Estimates from a network trained on simulations for possibly hypothetical materials (not first-principles results):

amorphous Y78Cu11Nb11 oxide | ML-r2SCAN+rVV10 (remark: a learned potential made the glass) | energy of formation from the elements -3.53 eV per atom
Al7Cu16PbGe7SiTe32 [P1] | ML-HSEsol | predicted band-gap energy 0.10 eV
amorphous Ga0.6Y0.4O0.91N0.39 on Si | ML-r2SCAN with hybrid band edges (remark: a learned potential made the glass; this method failed a lab check) | ΔE_c (Ga0.6Y0.4O0.91N0.39 minus Si) 0.44 eV
Ru3CaLi9 [C2/m] | ML-r²SCAN | bulk modulus K 33.6 GPa
interface of Cd0.3125Mg0.6875Te with Cd0.125Mg0.875Te, (001) orientation, at the in-plane lattice constant of CdTe | ML-HSE06 with spin–orbit coupling (remark: this method failed a lab check) | valence band offset E_v(Cd0.3125Mg0.6875Te) − E_v(Cd0.125Mg0.875Te) 0.13 eV
Sc5RhPd4 [P4/mmm] | ML-r²SCAN | bulk modulus K 127 GPa
a-B0.7Ca0.3O1.35 on top of Si | ML-r2SCAN with hybrid band edges (remark: a learned potential made the glass; this method failed a lab check) | ΔE_c (B0.7Ca0.3O1.35 minus Si) 2.57 eV
Zr3Sc3NiTe2 [P-62m], (10-10) surface | ML-r²SCAN | work function φ 3.38 eV
Zn5Al4Pd [P4/mmm] | ML-r²SCAN | predicted band-gap energy 0.00 eV
graphite/ZrS3 monolayer contact | ML-r2SCAN+rVV10 with HSE06 band edges (remark: this method failed a lab check) | electron barrier height 0.16 eV
ZnTa6C4 [Cmcm], Zn–Ta exchange defect, charge: 0 | ML-r²SCAN | formation energy of a pair of neighbouring anti-site defects 3.98 eV
Pnma Pt3Ge2(100) on F-43m GaP(100), fit 2 | ML-r2SCAN+rVV10 (remark: this method failed a lab check) | separation work 2.47 J/m²
CuBaSeO6 [P-1] | ML-r²SCAN | valence-band hole effective mass 9.3 m_0
Gd2SeI2 [P-3m1] | ML-r2SCAN+rVV10 | predicted band-gap energy 0.00 eV
WTaAlO7 [Pnna] | ML-r²SCAN | static dielectric constant 25.6
SrMg2P2 [P-3m1], at 300 K | ML-r²SCAN | κ_lat without phonon-isotope scattering 8.3 W/m·K
SnGaSr2P [P2_1/m], Ga-on-Sr antisite, at the chemical potential limit most favorable to the defect | ML-r2SCAN+rVV10 with HSE06 band edges (remark: further charges may be stable) | energy of defect formation with the Fermi level at the gap centre 2.12 eV
C16H12CdO5 [P2/c] | ML-r2SCAN+rVV10 | valence-band hole effective mass 5.2 m_0
BiLiAg2O4 [P4_2/mnm], neutral O vacancy defect, oxygen-rich environment | ML-r2SCAN+rVV10 | E_f 1.11 eV
I-42d ZnSiAs2(110) on C2/m In2Si2O7(110) | ML-r2SCAN+rVV10 with HSE06 band edges | valence band offset E_v(ZnSiAs2) − E_v(In2Si2O7) 3.72 eV
As4Se3O3 [P2_1] | ML-QSGW | predicted band-gap energy 3.23 eV
CaUCl4 [C2/c] | ML-r2SCAN+rVV10 | predicted band-gap energy 0.19 eV
NiBeCu2Te4 [I-42m], Cu–Be exchange defect, charge: 0 | ML-r2SCAN+rVV10 | formation energy of a pair of neighbouring anti-site defects 0.00 eV
Hg3Cu3Ca2O2 [R-3m] | ML-r²SCAN | enthalpy of formation -0.99 eV per atom